To the reader: each result here is what a machine-learned model estimates the named functional would give, not a calculation or measurement. Some random noise has been added.

Going by ML-estimated r2SCAN+rVV10, the relaxed separation energy per unit area for the interface between Au(001) and CrB-type TaB(101) containing N at a dose of 3.8e14 cm^-2 (remark: this method has passed no lab check, and failed one on pairs that react) should be 2.0 J/m².
In the case of the Li(110)/rock salt-type HfC(110) junction incorporating Mg at a coverage of 1.05 ML (remark: not checked against measurements), the work of adhesion (energy per area to part the interface into relaxed surfaces, leaving the impurity where the energy is lower) from ML-estimated r2SCAN is 1.4 J/m².
Based on ML-estimated r2SCAN+rVV10, the relaxed interfacial work of separation for NiAl(110) deposited over S impurities at 1.3e15 cm⁻² on VB(101) (CrB structure) (remark: this method has passed no lab check, and failed one on pairs that react) is estimated at about 1.99 J/m2.
Note that the ML-estimated r2SCAN relaxed separation work (lower of the values for leaving the impurity on the film or on the substrate) for a layer of TiN(001) on a substrate of Al-ended Ti2AlC(0001) (211 MAX structure) with a sheet density of 1.3e15 Cl atoms per cm² sandwiched between them (remark: not checked against measurements) is 0.8 J/m2.
In the case of the Ru(0001)/Si3N4(10-10) (β-silicon nitride structure) boundary decorated with 10.2 F atoms per square nanometre (remark: this method failed its lab check), the work of separation after relaxation from ML-estimated r2SCAN+rVV10 is 1.5 J/m².
ML-estimated r2SCAN+rVV10 film-substrate work of separation (including relaxation, with the impurity remaining on the surface where it is more stable) for the interface between Bi(0001) and MoN-ended δ-MoN-type MoN(11-20) containing 11.6 N atoms per square nanometre (remark: this method has passed no lab check, and failed one on pairs that react): about 0.26 J/m².
Within ML-estimated r2SCAN, the separation energy per unit area (after relaxation, impurity kept on the side that minimizes the energy) for Pd(111)/CrB-type VB(111) with Zr at an areal density of 5.7 nm^-2 between film and substrate (remark: not checked against measurements) comes to 3.08 J/m².
In the case of the Pt3Sn(111)/O-ended delafossite-type PdCoO2(0001) interface after the addition of C at 3.4 atoms per nm² (remark: not checked against measurements), the work of separation after relaxation from ML-estimated r2SCAN is 1.44 J/m².
Evaluating the work of separation (relaxed separated slabs minus the joined interface, per unit area, with the impurity on its preferred side) for Tl(0001) bonded to V-ended aluminium diboride-type VB2(0001) with 4.3e14 atoms/cm² of Mn in between (remark: this method has passed no lab check, and failed one on pairs that react) with ML-estimated r2SCAN+rVV10 gives 2.4 J/m².
If ML-estimated r2SCAN+rVV10 is used for Rh(111) bonded to rutile-type IrO2(101) with S at 0.87 monolayer coverage in between (remark: this method has passed no lab check, and failed one on pairs that react), the resulting separation energy per unit area (after relaxation, impurity kept on the side that minimizes the energy) is 1.1 J/m².
ML-estimated r2SCAN+rVV10 predicts the interfacial work of separation (both surfaces relaxed, impurity retained by the one that binds it more strongly) for the interface between K(110) and TiAl-ended Ti3AlC(001) (antiperovskite structure) containing C at a coverage of 0.57 ML (remark: this method has passed no lab check, and failed one on pairs that react) to be about 0.6 J/m².
The ML-estimated r2SCAN+rVV10 prediction for the relaxed work of adhesion of monoclinic tungsten trioxide-type WO3(010) covered first with 9.0 atoms of C per square nanometre and then with Rh(111) (remark: this method failed a lab check: a work of adhesion's change between two substrates) is 0.80 J/m².
In the case of Sr-ended orthorhombic perovskite-type SrHfO3(101) coated with Co(0001), with 9.0 atoms/nm² of C at the boundary (remark: not checked against measurements), the relaxed adhesion energy (work per area to split the interface, minimized over which surface keeps the impurity) from ML-estimated r2SCAN is about 1.3 J/m².
In this work, the interfacial work of separation for the Pt(001)-on-TeO2(101) (paratellurite structure) interface carrying F at a coverage of 1/3 ML (remark: not checked against measurements) at the ML-estimated r2SCAN level is about 0.5 J/m².
Entry for NiAl(110) on Y-ended YB2(0001) (aluminium diboride structure) with 8.5 atoms of B per square nanometre where the two meet (remark: this method has passed no lab check, and failed one on pairs that react): ML-estimated r2SCAN+rVV10 work of separation (relaxed separated slabs minus the joined interface, per unit area, with the impurity on its preferred side) = about 3.1 J/m².
Our ML-estimated r2SCAN estimate of the interfacial work of separation (both surfaces relaxed, impurity retained by the one that binds it more strongly) for the Cr(110)/rock salt-type TiN(110) interface with 2.6 Si atoms per square nanometre (remark: not checked against measurements) is 3.6 J/m2.
Result for Al-ended AlB2(0001) (aluminium diboride structure) coated with In(101), with 5.7 N atoms per square nanometre at the boundary (remark: this method has passed no lab check, and failed one on pairs that react), ML-estimated r2SCAN+rVV10 level, relaxed work of adhesion: 1.13 J/m2.
We report the ML-estimated r2SCAN+rVV10 relaxed adhesion energy (work per area to split the interface, minimized over which surface keeps the impurity) for an overlayer of Al(001) on rock salt-type HfC(110) with 2.2e14 atoms/cm² of F at the buried interface (remark: this method has passed no lab check, and failed one on pairs that react) as 3.18 J/m².
